# Predictions of a model fitted to DFT for known or invented materials (not simulated directly)

When YBiAsN (Amm2) is calculated with ML-r2SCAN, the predicted energy gap is 0.00 eV. When a (010)-oriented surface of orthorhombic Ti₂V₃B₆ (Cmmm, no. 65) is calculated with ML-r2SCAN, the workfunction is 3.87 eV. We ran ML-r²SCAN+rVV10 with HSE06 band edges on P63/mmc WSe2(0001) on R-3m NaLuS2(0001), fit 2 and found that its hole barrier from WSe₂ into NaLuS₂ is -0.76 eV. We ran an ML model of a dielectric-dependent hybrid + SOC on the interface of SrₓPb₁₋ₓHfO₃ (x = 0.5) with LaAlₓSc₁₋ₓO₃ (x = 0.75), strained to PbTiO₃ (001) (remark: this method failed a lab check) and found that its electron barrier from Sr₀.₅Pb₀.₅HfO₃ into LaAl₀.₇₅Sc₀.₂₅O₃ is 1.19 eV. We ran ML-r2SCAN on ZrTiGe (P4/nmm) and found that its bulk modulus B is 135 GPa. We ran ML-r²SCAN+rVV10 on P6/mmm ZrB2(11-20) on Pnma CsPbBr3(010) (remark: this method failed a lab check) and found that its work of separation is 1.26 J/m2. When substitutional Cr on the Ga site in rhombohedral ZnGa₄As₄S (R3m, no. 160) is calculated with ML-HSE06 (remark: further charges may be stable), the E(0/1-) - E_VBM is 0.66 eV. We ran ML-r2SCAN on the Na–In antisite pair in rhombohedral NaInS₂ (R-3m, no. 166) (charge: 0) and found that its formation energy of a close antisite pair is 1.24 eV. When monoclinic FeSiSn₂BiPdO₁₀ (C2/m, no. 12) is calculated with ML-HSE06, the predicted energy gap is 2.35 eV. When the Mn impurity in Pt at T = 650 K is calculated with ML-r2SCAN, the free energy of grain boundary segregation is 0.09 eV. We ran ML-r2SCAN on tetragonal ZrTaSi₂AsS (P4/nmm, no. 129) and found that its formation enthalpy is -0.92 eV per atom. We ran ML-r2SCAN on a Ru₃Al electrode on a-HfSiO₄ (remark: a learned potential made the glass; this method failed a lab check) and found that its effective metal work function is 4.48 eV. When a (110)-oriented surface of orthorhombic Bi₃FeO₆ (Cmc2₁, no. 36) is calculated with ML-r²SCAN+U, the ionization energy is 5.42 eV. When an a-La₀.₉Zr₀.₁O₀.₉₄N₀.₄/Si₃Ge gate stack is calculated with ML-r²SCAN with hybrid band edges (remark: a learned potential made the glass; this method failed a lab check), the conduction band offset (La₀.₉Zr₀.₁O₀.₉₄N₀.₄ minus Si₃Ge) is 1.06 eV. We ran ML-r²SCAN with HSE06's shift on amorphous titanium magnesium oxide (Mg/(Ti+Mg) = 0.28) (remark: a learned potential made the glass; this method failed a lab check) and found that its predicted optical band gap E_g from the Tauc plot is 4.16 eV. We ran ML-r2SCAN on monoclinic Y₂Mg₃Au₂ (C2/m, no. 12) and found that its formation enthalpy is -0.60 eV per atom.